Approximate values from a learned model for real and hypothetical materials (not calculations):

## In₀.₁₂₅Al₀.₂₅Ga₀.₆₂₅P₀.₁₂₅Sb₀.₈₇₅/In₀.₈₁₂₅Ga₀.₁₈₇₅As₀.₃₇₅P₀.₆₂₅ heterojunction, pseudomorphic on GaAs₀.₃₇₅Sb₀.₆₂₅(001)
ML-HSE06 with spin–orbit coupling results
remark: this method failed a lab check
valence band offset ΔE_v (positive if lower in In₀.₈₁₂₅Ga₀.₁₈₇₅As₀.₃₇₅P₀.₆₂₅): 0.80 eV

## Si₀.₆₅₆₂₅Ge₀.₃₁₂₅Sn₀.₀₃₁₂₅/Si₁₋ₓGeₓ (x = 0.5) heterojunction, pseudomorphic on Si(001)
ML-HSE06 with spin–orbit coupling results
remark: this method failed a lab check
valence band offset ΔE_v (positive if lower in Si₀.₅Ge₀.₅): -0.07 eV